<!-- EuNb₀.₀₆Sn₀.₉₄O₃ (Pm3̄m) ML-estimated elastic stiffness c_11: 230 GPa -->

The ML-estimated formation enthalpy of Cl₀.₁₃H₁.₈₇Mg equals -0.40 eV/at..

In contrast, CdSiBP₃ has an ML-estimated static dielectric constant of 13.

Product: Ni₀.₆₅Ag₀.₃₅
ML-estimated C_12: 90 gigapascals

Hf₃SnC (Cmcm) datasheet
ML-estimated Young's modulus (typ.): 230 GPa

Answer: the room-temperature ML-estimated lattice constant c of Mn₀.₃₉Fe₀.₆₁NiGe (P6₃/mmc) is 5.89 ångströms.

In Te0.88Se0.12 the ML-estimated band gap is 0.30 eV at room temperature.

Recall that the ML-estimated Debye temperature of CeMo₂Si₂C₀.₅Au₀.₅ is 410 K.

Summary
NaBa2EuTi4O12 [I4/mcm]
ML-estimated a lattice parameter: 0.5688 nm

Regarding FeMg₆N₃Cl₆, its ML-estimated band gap is 2.27 electron volts.

Actually the ML-estimated band gap of RbMg0.8Be0.2BiSe3 is 0.63 electronvolts.

We take the ML-estimated refraction index of Nb₅Rb₃O₁₄ to be 2.0.

Ca0.2Mn0.8SiN2; ML-estimated band gap energy; 4.0 eV

FeInCaO₃F₂ is known to have a room-temperature ML-estimated band gap of 2.51 eV.